Read every value below as a machine-learned estimate of what the stated method would give, not as a calculation or measurement. Some random noise has been added.

Next is ZrO2(210) (polar orthorhombic hafnia structure) covered first with Cl at a coverage of 1/4 ML and then with Pt(111) (remark: not checked against measurements), where ML-estimated r2SCAN puts the work of separation at 0.2 J/m².
The ML-estimated r2SCAN+rVV10 value of the relaxed work of separation (impurity left on the energetically preferred surface) for V-ended VB2(0001) (aluminium diboride structure) coated with Pt3Sn(111), with 7.0 O atoms per square nanometre at the boundary (remark: this method has passed no lab check, and failed one on pairs that react) is 1.5 J/m².
ML-estimated r2SCAN+rVV10 work of adhesion (energy per area to part the interface into relaxed surfaces, leaving the impurity where the energy is lower) for NiAl(110) in contact with C49-type HfSi2(101) across an interface containing 0.79 ML of C (remark: this method has passed no lab check, and failed one on pairs that react): 2.1 J/m2.
We report the ML-estimated r2SCAN+rVV10 work of separation (relaxed separated slabs minus the joined interface, per unit area, with the impurity on its preferred side) for W(110) on δ-MoN-type MoN(10-11) with 3.5e14 Ti atoms per square centimetre where the two meet (remark: this method has passed no lab check, and failed one on pairs that react) as about 4.9 J/m2.
Applied to ε-TaN-type TaN(11-20) coated with NiAl(110), with 9.6 Zr atoms per square nanometre at the boundary (remark: this method has passed no lab check, and failed one on pairs that react), ML-estimated r2SCAN+rVV10 gives the work of separation (relaxed, with the impurity staying on whichever surface gives the lower energy) as 3.6 J/m².
Modelling Pd(111) bonded to CaO(110) (rock salt structure) with 7.7e14 atoms/cm² of S in between (remark: not checked against measurements) with ML-estimated r2SCAN, one finds that the relaxed separation energy per unit area is 0.8 J/m2.
Using ML-estimated r2SCAN, we find that the relaxed film-substrate work of separation for SiO2(111) (α-cristobalite structure) covered first with Mn at a dose of 1.2e15 cm^-2 and then with Rh(111) (remark: not checked against measurements) is 1.0 J/m2.
The ML-estimated r2SCAN+rVV10 prediction for the relaxed work of separation of Al3Sc(111)/TiSi2(111) (C54 structure) with Cr at 0.40 monolayer coverage between film and substrate (remark: this method has passed no lab check, and failed one on pairs that react) is 3.2 J/m².
What does ML-estimated r2SCAN+rVV10 give for the interfacial work of separation (both surfaces relaxed, impurity retained by the one that binds it more strongly) of the Na(110)/ZrO2(111) (baddeleyite structure) junction incorporating H at 3.0 atoms per nm² (remark: this method failed a lab check: a work of adhesion's change between two substrates)? 0.8 J/m2.
Evaluating the relaxed separation energy per unit area for Pd(001) in contact with Si3N4(0001) (β-silicon nitride structure) across an interface containing 0.20 ML of C (remark: this method failed its lab check) with ML-estimated r2SCAN+rVV10 gives 2.0 J/m².
